Rough figures, taken from calculations and perturbed at random

Q: What does approximate hybrid DFT (HSE06) give for the tin-calcium pair (Sn_Ga–Ca_Ga) in beta-gallium oxide?
A: The binding energy (positive if they attract) (Ca_Ga(0) + Sn_Ga(+1) → Ca_Ga–Sn_Ga(+1)) is 0.62 eV.

Q: What does approximate hybrid DFT (HSE06) give for Al on La's site next to N on O's site in hexagonal La2O3 in P-3m1 (remark: the host may rearrange around Al_La–N_O(+7); Al_La–N_O(+7) may not be converged; the host may rearrange around N_O(+7); N_O(+7) may not be converged)?
A: The binding energy (positive if they attract) (Al_La(0) + N_O(+7) → Al_La–N_O(+7)) is 1.52 eV.

Q: What does approximate hybrid DFT (HSE06) give for the zirconium-germanium pair (Zr_Al–Ge_Al) in alpha-alumina in R-3c, no. 167?
A: The binding energy (positive if they attract) (Ge_Al(+1) + Zr_Al(+1) → Ge_Al–Zr_Al(+2)) is 0.35 eV.

Task: estimate the approximate DFT (r2SCAN) result for B_i diffusion in fcc platinum in Fm-3m, no. 225.
Answer: migration barrier (in all three dimensions) 1.24 eV

Task: estimate the approximate hybrid DFT (HSE06) result for the vacancy-arsenic pair (Va_Si–As_Si) in 4H-silicon carbide in P63mc, no. 186 (remark: As_Si–v_Si can rearrange into a lower defect; v_Si(-4) may not be converged; v_Si can rearrange into a lower defect).
Answer: binding energy (positive if they attract) (Fermi level at the conduction band's bottom) 1.89 eV

Q: What does approximate hybrid DFT (HSE06) give for the manganese-carbon pair (Mn_Ga–C_N) in alpha-gallium nitride?
A: The binding energy (positive if they attract) (C_N(0) + Mn_Ga(+1) → C_N–Mn_Ga(+1)) is 1.83 eV.

Q: What does approximate hybrid DFT (HSE06) give for the vacancy-tungsten pair (Va_Hf–W_Hf) in HZO (HfZrO4) in Pc, no. 7 (ordered alloy structure) (remark: the host may rearrange around W_Hf–v_Hf(+1); W_Hf–v_Hf can rearrange into a lower defect; a level of W_Hf–v_Hf may be missing)?
A: The transition level below conduction band (+1/-2) is 4.22 eV.

Q: What does approximate DFT (r2SCAN) give for Ni_i diffusion in rhombohedral lanthanum aluminate in R-3c, no. 167 (2+ charge state) (remark: At the highest saddle the closed shell isn't the lowest electronic state; If the spin changes on the way, to 2 unpaired electrons, the barrier in r2SCAN could be as low as 2.36 eV; If the spin changes on the way, to 2 unpaired electrons, the barrier in HSE06 could be as low as 2.08 eV)?
A: The migration barrier (along [1 2 -1]) is 3.22 eV.

Q: What does approximate DFT (r2SCAN) give for Va_Rh-mediated Mg_Rh diffusion in fcc rhodium in Fm-3m, no. 225?
A: The migration barrier (in all three dimensions) is 2.29 eV.

Q: What does approximate hybrid DFT (HSE06) give for the molybdenum-chlorine pair (Mo_W–Cl_Se) in 2H-tungsten diselenide?
A: The binding energy (positive if they attract) (Fermi level at the valence band's top) is 0.08 eV.

Q: What does approximate hybrid DFT (HSE06) give for Ba on Hf's site next to Sr on Hf's site in monoclinic HfO2 in P21/c?
A: The binding energy (positive if they attract) (Fermi level at the conduction band's bottom) is -0.14 eV.

Task: estimate the approximate hybrid DFT (HSE06) result for O on S's site next to interstitial H in 2H-MoS2 in P63/mmc.
Answer: binding energy (positive if they attract) (O_S(0) + H_i(+1) → O_S–H_i(+1)) 1.62 eV